Estimated by a model fitted to DFT

crystal  symmetry  case  theory  remark  result
InP  -  native indium interstitial paired with substitutional lithium on the indium site  ML-estimated HSE06 hybrid DFT  -  E<sub>b</sub> for neutral defects (energy released on pairing) 3.99 eV
beta-Ga<sub>2</sub>O<sub>3</sub>  C2/m  substitutional iron on the gallium site paired with substitutional arsenic on the gallium site  ML-estimated HSE06 hybrid DFT  -  E<sub>b</sub> for As<sub>Ga</sub><sup>2+</sup> + Fe<sub>Ga</sub><sup>0</sup> -> (As<sub>Ga</sub>-Fe<sub>Ga</sub>)<sup>2+</sup> (energy released on pairing) 0.05 eV
C  Fd-3m  substitutional zinc dopant paired with a substitutional germanium dopant  ML-predicted HSE06 hybrid DFT  -  E<sub>b</sub> for Ge<sub>C</sub><sup>0</sup> + Zn<sub>C</sub><sup>0</sup> -> (Ge<sub>C</sub>-Zn<sub>C</sub>)<sup>0</sup> (energy released on pairing) 1.96 eV
CdTe  F-43m  F migration by the vacancy mechanism, zinc-blende, on Te's site, paired with a vacancy of Te, charge +1  surrogate HSE06 hybrid DFT  -  migration barrier 1.68 eV
cubic Y2O3  Ia-3  Cl on O's site next to interstitial Be  ML-estimated HSE06 hybrid DFT  -  E<sub>b</sub> for Cl<sub>O</sub><sup>+</sup> + Be<sub>i</sub><sup>0</sup> -> (Cl<sub>O</sub>-Be<sub>i</sub>)<sup>+</sup> (energy released on pairing) 0.29 eV
HfO2  Pca21  Al on Hf's site next to Si on O's site  ML-predicted HSE06 hybrid DFT  -  E<sub>b</sub> for Al<sub>Hf</sub><sup>-</sup> + Si<sub>O</sub><sup>0</sup> -> (Al<sub>Hf</sub>-Si<sub>O</sub>)<sup>-</sup> (energy released on pairing) 1.22 eV
anatase TiO<sub>2</sub>  I4<sub>1</sub>/amd  beryllium at an interstitial site paired with the titanium vacancy  surrogate HSE06 hybrid DFT  -  E<sub>b</sub> for V<sub>Ti</sub><sup>0</sup> + Be<sub>i</sub><sup>2+</sup> -> (V<sub>Ti</sub>-Be<sub>i</sub>)<sup>2+</sup> (energy released on pairing) 0.86 eV
bixbyite In2O3  Ia-3  Zn on In's site next to a vacancy of In  estimated HSE06 hybrid DFT  -  E<sub>b</sub> for Fermi energy at mid-gap (energy released on pairing) 0.8 eV
zinc blende BAs  F-43m  V<sub>B</sub>-mediated Ta<sub>B</sub> diffusion, q = +1  surrogate r2SCAN meta-GGA  -  migration barrier 3.97 eV
BN  F-43m  boron vacancy paired with substitutional calcium on the boron site  surrogate HSE06 hybrid DFT  shallow levels aren't counted  (−/0) thermodynamic transition level below the conduction band edge 3.91 eV
ZrSiO4  I41/amd  Be on Si's site next to Sb on Zr's site  estimated HSE06 hybrid DFT  -  E<sub>b</sub> for Be<sub>Si</sub><sup>-</sup> + Sb<sub>Zr</sub><sup>+</sup> -> (Be<sub>Si</sub>-Sb<sub>Zr</sub>)<sup>0</sup> (energy released on pairing) 0.68 eV
tetragonal SrTiO<sub>3</sub>  I4/mcm  substitutional magnesium on the titanium site paired with substitutional iron on the titanium site  ML-estimated HSE06 hybrid DFT  -  E<sub>b</sub> for neutral defects (energy released on pairing) 0.34 eV
rhombohedral LaAlO<sub>3</sub>  R-3c  migration of the bismuth interstitial, q = +5  surrogate HSE06 hybrid DFT  -  migration barrier 3.17 eV
monoclinic ZrO2  P21/c  As on O's site next to Li on Zr's site  surrogate HSE06 hybrid DFT  shallow levels aren't counted  (3−/2−) thermodynamic transition level above the valence band edge 3.48 eV
GaN  -  copper at an interstitial site paired with substitutional manganese on the gallium site  surrogate HSE06 hybrid DFT  -  E<sub>b</sub> for Mn<sub>Ga</sub><sup>-</sup> + Cu<sub>i</sub><sup>+</sup> -> (Mn<sub>Ga</sub>-Cu<sub>i</sub>)<sup>0</sup> (energy released on pairing) 1.06 eV
zinc blende ZnS  -  substitutional indium on the zinc site paired with substitutional fluorine on the sulfur site  surrogate HSE06 hybrid DFT  -  E<sub>b</sub> for Fermi energy at mid-gap (energy released on pairing) -0.34 eV
ordered Hf<sub>0.5</sub>Zr<sub>0.5</sub>O<sub>2</sub>  Pc  substitutional manganese on the hafnium site paired with substitutional gallium on the oxygen site, ordered alloy phase  surrogate HSE06 hybrid DFT  shallow levels aren't counted  (−/0) thermodynamic transition level below the conduction band edge 2.29 eV
θ-Al<sub>2</sub>O<sub>3</sub>  C2/m  migration of the arsenic interstitial, q = +3  ML-r2SCAN meta-GGA  -  migration barrier 1.09 eV
alpha-quartz GeO2  P3121  Ti on Ge's site next to interstitial vanadium (V, which isn't a vacancy)  ML-estimated HSE06 hybrid DFT  shallow levels aren't counted  (0/+) thermodynamic transition level above the valence band edge 4.57 eV
alpha-quartz SiO<sub>2</sub>  -  iron at an interstitial site paired with substitutional bromine on the oxygen site  ML-HSE06 hybrid DFT  -  E<sub>b</sub> for Br<sub>O</sub><sup>0</sup> + Fe<sub>i</sub><sup>0</sup> -> (Br<sub>O</sub>-Fe<sub>i</sub>)<sup>0</sup> (energy released on pairing) 0.87 eV
Si  -  substitutional palladium dopant paired with a substitutional phosphorus dopant  surrogate HSE06 hybrid DFT  shallow levels aren't counted  (0/+) thermodynamic transition level above the valence band edge 0.55 eV
molybdenite (MoS<sub>2</sub>)  P6<sub>3</sub>/mmc  substitutional tantalum on the molybdenum site paired with substitutional rhenium on the molybdenum site  surrogate HSE06 hybrid DFT  shallow levels aren't counted  acceptor ionization energy (−/0) 1.42 eV
cubic Sc<sub>2</sub>O<sub>3</sub>  Ia-3  substitutional gallium on the oxygen site paired with substitutional carbon on the scandium site  ML-predicted HSE06 hybrid DFT  shallow levels aren't counted  (4+/6+) thermodynamic transition level above the valence band edge 1.39 eV
wurtzite AlN  P63mc  vacancy of N next to interstitial Fe  ML-HSE06 hybrid DFT  shallow levels aren't counted  (2−/−) thermodynamic transition level above the valence band edge 5.41 eV
wurtzite BeO  P63mc  Ag on Be's site next to N on O's site  ML-predicted HSE06 hybrid DFT  -  E<sub>b</sub> for neutral defects (energy released on pairing) 1.31 eV
ordered zinc blende In<sub>0.5</sub>Ga<sub>0.5</sub>As  P-4m2  migration of the tungsten interstitial, q = +2  estimated r2SCAN meta-GGA  -  migration barrier 1.01 eV
GaP  -  copper at an interstitial site paired with the phosphorus vacancy  ML-predicted HSE06 hybrid DFT  shallow levels aren't counted  (0/2+) thermodynamic transition level above the valence band edge 0.8 eV
β-SiC  -  potassium at an interstitial site paired with substitutional indium on the carbon site  estimated HSE06 hybrid DFT  shallow levels aren't counted  (0/+) thermodynamic transition level above the valence band edge 0.99 eV
GaAs  -  oxygen at an interstitial site paired with substitutional copper on the gallium site  estimated HSE06 hybrid DFT  -  E<sub>b</sub> for Cu<sub>Ga</sub><sup>2-</sup> + O<sub>i</sub><sup>0</sup> -> (Cu<sub>Ga</sub>-O<sub>i</sub>)<sup>2-</sup> (energy released on pairing) 0.03 eV
rhombohedral YOF  R-3m  migration of the boron interstitial, q = +1  ML-estimated HSE06 hybrid DFT  -  migration barrier 1.06 eV
zinc blende Si<sub>0.5</sub>Ge<sub>0.5</sub>  -  copper at an interstitial site paired with substitutional magnesium on the silicon site, ordered alloy phase  ML-estimated HSE06 hybrid DFT  -  E<sub>b</sub> for Fermi energy at the conduction band edge (energy released on pairing) 0.81 eV
cuprite (Cu<sub>2</sub>O)  -  potassium at an interstitial site paired with substitutional germanium on the copper site  estimated HSE06 hybrid DFT  shallow levels aren't counted  (0/+) thermodynamic transition level above the valence band edge 1.17 eV